Rough figures, taken from calculations and perturbed at random

Q: What does approximate hybrid DFT (HSE06) give for a substitutional F impurity at the O site paired with a substitutional N impurity at the O site (F_O–N_O) in MgO?
A: The transition level ε(2+/+) measured from the VBM is 0.4 eV.

Task: estimate the approximate hybrid DFT (HSE06) result for interstitial C next to interstitial O in 4H-SiC (space group P63mc).
Answer: acceptor ionization energy (0/−) 2.77 eV

Task: estimate the approximate hybrid DFT (HSE06) result for a substitutional Sn impurity at the Hf site paired with a substitutional Sr impurity at the Hf site (Sn_Hf–Sr_Hf) in monoclinic HfO2 (remark: the host may rearrange around Sn_Hf–Sr_Hf(0)).
Answer: transition level ε(0/2−) measured from the VBM 1.67 eV

Q: What does approximate hybrid DFT (HSE06) give for a substitutional B impurity at the Si site paired with K at an interstitial site (B_Si–K_i) in alpha-quartz SiO2?
A: The pair binding energy (isolated defects minus complex) for EF at midgap is 1.56 eV.

Task: estimate the approximate hybrid DFT (HSE06) result for N on O's site next to a vacancy of O in HfZrO4 (space group Pc) (an ordered alloy) (remark: a level of N_O–v_O may be missing).
Answer: pair binding energy (isolated defects minus complex) for N_O^{+} + V_O^{2+} → (N_O–V_O)^{3+} 0.93 eV

Task: estimate the approximate hybrid DFT (HSE06) result for a substitutional Al impurity at the Sc site paired with a substitutional F impurity at the O site (Al_Sc–F_O) in C-type Sc2O3.
Answer: pair binding energy (isolated defects minus complex) for Al_Sc^{0} + F_O^{+} → (Al_Sc–F_O)^{+} 0.1 eV

Q: What does approximate DFT (r2SCAN) give for V_Ga-mediated Mg_Ga diffusion in GaP (net charge -4) (remark: The guest and the vacancy have formal charges of one sign, so they may repel, and be kept together only by the definition; In r2SCAN a form with the empty site further from the guest, or the host further rearranged, lies up to 0.3 eV below the lowest compact form; The r2SCAN search in 216 sites also met a path whose top is at only about 1.8 eV)?
A: The barrier to long-range migration in three dimensions is 2.14 eV.

Q: What does approximate hybrid DFT (HSE06) give for a B monovacancy paired with H at an interstitial site (V_B–H_i) in cubic BN?
A: The acceptor ionization energy (0/−) is 1.8 eV.